Estimates from a network trained on simulations (not first-principles results)

ML-HSE06 + spin-orbit coupling gives the AlAs₁₋ₓSbₓ (x = 0.75)/MgSe₁₋ₓTeₓ (x = 0.125) interface, strained to GaSb (001) (remark: this method failed a lab check) an electron barrier from the first layer into the second of -0.15 eV.

ML-HSE06 + spin-orbit coupling predicts that the ZnS₁₋ₓTeₓ (x = 0.5)/HgₓZn₁₋ₓSe (x = 0.25) interface, strained to GaAs (001) (remark: this method failed a lab check) has an electron barrier from the first layer into the second of -1.00 eV.

ML-HSE06 + spin-orbit coupling predicts that the GaAs₁₋ₓPₓ (x = 0.5)/InₓGa₁₋ₓAs (x = 0.4375) interface, strained to In₀.₅Ga₀.₅P (001) (remark: this method failed a lab check) has an electron barrier from the first layer into the second of -0.60 eV.

ML-HSE06 + spin-orbit coupling gives the In₀.₁₈₇₅Ga₀.₈₁₂₅As₀.₆₈₇₅Sb₀.₃₁₂₅/AlAs₁₋ₓSbₓ (x = 0.875) interface, strained to InP (001) (remark: this method failed a lab check) an electron barrier from the first layer into the second of 0.61 eV.